Surrogate-model predictions

ML-estimated r2SCAN+rVV10 predicts that Ca (001) on top of Y₂SiO₅ (001) (X2 oxyorthosilicate type) (remark: this method failed a lab check: a work of adhesion's change between two substrates) has a work of separation of 1.3 J/m².

ML-estimated r2SCAN+rVV10 gives Fe₃O₄ (111) (Fd3̄m) on a SrCaGe (100) (Pnma) substrate (remark: this method failed a lab check: work of separation) a work of separation of 2.2 J/m².

ML-estimated r2SCAN+rVV10 predicts that HoTl (111) (Pm3̄m) on a Gd₂BiO₂ (001) (I4/mmm) substrate has a work of separation of 2.3 J/m².

ML-estimated r2SCAN+rVV10 gives Ni (111) on top of Li₂SiO₃ (100) (lithium metasilicate type) (remark: this method failed a lab check: a work of adhesion's change between two substrates) a work of separation of 0.6 J/m².

ML-estimated r2SCAN+rVV10 gives Nb₅Se₄ (110) (I4/m) on a Ca₂ZnN₂ (001) (I4/mmm) substrate (remark: this method failed a lab check: work of separation) a work of separation of 1.2 J/m².

ML-estimated r2SCAN+rVV10 gives TmTl (111) (Pm3̄m) on a SiC (111)A (F4̄3m) substrate (remark: this method failed a lab check: work of separation) a work of separation of 3.6 J/m².

ML-estimated r2SCAN+rVV10 gives P63/mmc Co(10-10) on R-3m Sr2NBr(10-14) (remark: this method failed a lab check: work of separation) a work of separation of 1.6 J/m².

ML-estimated r2SCAN+rVV10 gives Rh (111) (Fm3̄m) on a SrF₂ (111) (Fm3̄m) substrate (remark: this method failed a lab check: work of separation) a work of separation of 0.6 J/m².

ML-estimated r2SCAN+rVV10 predicts that Au (111) (Fm3̄m) on a BeO (0001)A (P6₃mc) substrate (remark: this method failed a lab check: work of separation) has a work of separation of 0.6 J/m².

ML-estimated r2SCAN+rVV10 predicts that Al₃Sc (111) on top of LaInO₃ (010) (orthorhombic perovskite type) (remark: this method failed a lab check: a work of adhesion's change between two substrates) has a work of separation of 2.8 J/m².

ML-estimated r2SCAN+rVV10 predicts that NiGe (101) (Pnma) on a LaBr₃ (101̄0) (P6₃/m) substrate (remark: this method failed a lab check: work of separation) has a work of separation of 0.4 J/m².

ML-estimated r2SCAN+rVV10 gives Sb (0001) (R3̄m) on an AgScSe₂ (101̄0) (P3̄m1) substrate (remark: this method failed a lab check: work of separation) a work of separation of 0.4 J/m².

ML-estimated r2SCAN+rVV10 gives R-3c Al2O3(0001) on P63/mmc K3As(0001) a work of separation of 1.2 J/m².

ML-estimated r2SCAN+rVV10 gives Ta₂B (101) (I4/mcm) on a SiTe₂ (011̄1) (P3̄m1) substrate a work of separation of 3.3 J/m².

ML-estimated r2SCAN+rVV10 gives Pt (111) (Fm3̄m) on a SeO₂ (100) (P4₂/mbc) substrate (remark: this method failed a lab check: work of separation) a work of separation of 0.6 J/m².

ML-estimated r2SCAN+rVV10 gives Pm-3m TiRe(110) on Fd-3m Si(100) (remark: this method failed a lab check: work of separation) a work of separation of 3.7 J/m².

ML-estimated r2SCAN+rVV10 predicts that TbZn (111) (Pm3̄m) on a TiGa₃ (101) (I4/mmm) substrate has a work of separation of 2.9 J/m².

ML-estimated r2SCAN+rVV10 gives Fm-3m ThP(100) on Pnma Sb2Se3(100) (remark: this method failed a lab check: work of separation) a work of separation of 1.1 J/m².

ML-estimated r2SCAN+rVV10 gives NiSb (101̄0) (P6₃/mmc) on an YB₄ (110) (P4/mbm) substrate a work of separation of 2.3 J/m².

ML-estimated r2SCAN+rVV10 predicts that P6/mmm TaB2(10-11) on Fm-3m Li3Sb(110) (remark: this method failed a lab check: work of separation) has a work of separation of 1.4 J/m².

ML-estimated r2SCAN+rVV10 predicts that F-43m InAs(110) on P3221 SiO2(10-11) has a work of separation of 1.1 J/m².

ML-estimated r2SCAN+rVV10 gives HfO₂ (111) (Fm3̄m) on a CuAlS₂ (101) (I4̄2d) substrate a work of separation of 1.4 J/m².

ML-estimated r2SCAN+rVV10 predicts that La (0001) (P6₃/mmc) on a SrAg₅ (112̄1) (P6/mmm) substrate has a work of separation of 1.9 J/m².

ML-estimated r2SCAN+rVV10 predicts that ZnRh₂O₄ (110) (Fd3̄m) on a NiSi₃P₄ (102) (I4̄2m) substrate has a work of separation of 2.7 J/m².